These calculated values have been blurred a little, so none is exact.

The approximate r2SCAN number for the E_seg (from bulk Ge) of Na as an interstitial at the interface of Ge on Si0.25Ge0.75(001) (1.59×10¹⁴ per cm²) (remark: the alloy is an ordered stand-in) is -0.09 eV.
With approximate r2SCAN, the upper-bound estimate of the three-dimensional migration energy barrier for interstitial antimony diffusion in zircon-type hafnium orthosilicate (charge state +3) is about 2.42 eV.
For reference, the approximate r2SCAN energy on the substitutional site in the interior of Si relative to the main interface site for C in place of Ge or Si at the interface of Ge on Si(111) (1.95×10¹⁴ per cm²) is about 0.1 eV.
The approximate r2SCAN number for the monovacancy formation energy of vanadium migration by the vacancy mechanism in Ti (P63/mmc, hcp, on Ti's site, paired with a vacancy of Ti) (remark: The search reached its limit of time before it had tried every likely hop, so a lower path is likelier than usual) is about 2.21 eV.
